Estimates, from a fitted model

ML-estimated band-gap energy [eV]:
LuLiS₂ 3.70
Bi₂Zr₁.₅Hf₀.₅O₇ 3.20
SbTe₀.₉Mn₀.₁Rh 0.41
CuAl₃K₂Se₆ 2.58
In₀.₇Ga₀.₃P 1.71
Cu₁.₅₉Ag₀.₄₁ZnSnSe₄ 0.99
PtSSe 0.85
Ag₁.₄₉Na₁.₅₁YCl₆ 4.26
Co2P3Cl 0.65
LiV0.25As0.75O3 2.97
Dy₂B₀.₂₅In₀.₇₅P₃S₁₂ 2.78
RhSnCuSe₄ 0.55
Bi₁.₆₆Gd₀.₃₄Te₃ 0.24
MnV₁.₈₅Ti₀.₁₅O₆ (space group C2/m, No. 12) 1.43
K₂B₁.₇C₀.₃S₇ (space group C2/c, No. 15) 3.17
Tb3Ni2Te3I3O14 2.58
BiCoSCl₂ 1.39
SnZn₃K₂I₄ (space group P-3m1, No. 164) 2.09
Bi₂S₀.₇₄Se₂.₂₆ 0.43
Sr₀.₉Mg₀.₁ZrN₂ 1.79
Ni0.21Mg0.79O 4.49
Ba₀.₄Cd₁.₆CoNiS₄ 1.20
Y₂RbBr₇ (space group Pnma, No. 62) 5.05
Zn₀.₄S₀.₇In₀.₃P₀.₆ 1.75
SrRbAs 1.09
W₂BiYO₉ 3.27
CoGe₃As₃ 0.51
Na2La2Te3Sb4Se9 0.96
Cs3BN2 (space group C2/c) 2.56
K2P5O13 (space group I4mm) 7.57
MnCu₂AsTe₄ 0.78
CdRb₂C₂O₆ (space group Fdd2, No. 43) 4.82